ML estimates for possibly hypothetical materials (not simulated directly):

Pd2RuIr (P4/mmm) | ML-r²SCAN | R(650 nm) 80.1 %
Rb$_{7}$Ta$_{3}$Mn$_{21}$N$_{9}$ (P2$_{1}$/m, No. 11) | ML-PBEsol | lowest energy among non-FM spin configurations, referenced to FM -30 meV per magnetic atom
RbMn(SeO4)2 (R-3) | ML-r2SCAN+U | estimated direct band gap 1.38 eV
CsAcCdTe3 (Cmcm) | ML-r2SCAN+rVV10 and r2SCAN | max. polar LO freq. 160 cm^-1
MgAg$_{8}$Rh$_{2}$ (C2/m, No. 12) | ML-r²SCAN | spectral extent of optical hyperbolicity 0.000 eV
SO2(CO3) (Imm2) | ML-r2SCAN+rVV10 shifted to the HSE06 gap | theoretical maximum power conversion efficiency of a 0.5 μm thick solar cell from direct absorption 0.0 %
IrIn$_{2}$ (P4/mmm, No. 123) | ML-r²SCAN | elastic constant C$_{66}$ 35.2 GPa
tetragonal V$_{8}$N (100)/hexagonal LaBr$_{3}$ (10$\bar{1}$1) stack | ML-r2SCAN+rVV10 | minimum interfacial distance 2.50 Å